{"formula": "molybdenum", "case": "dilute Ag impurity", "xc": "ML-DFT-r2SCAN", "E_sol relative to the pure solute element [eV]": 2.0}
{"formula": "Li₂RhIr", "sg": "P6̄m2, #187", "case": "(303̄1) surface plane", "xc": "an ML model of the study of adsorption in HSE06+D4 (starting from r²SCAN's structures)", "H₂O adsorption energy (HSE06+D4) [eV]": -0.9}
{"formula": "lead(IV) sulfide", "sg": "I4/mcm, #140", "case": "S–Pb exchange defect, charge: 0", "xc": "ML-r²SCAN+rVV10", "formation energy of a pair of neighbouring anti-site defects [eV]": 3.0}
{"formula": "B₂₇H₁₈Si₅₅ glass (ρ = 2.221 g/cm³)", "xc": "ML-r²SCAN+rVV10", "remark": "a learned potential made the glass", "formation energy [eV/atom]": 0.2}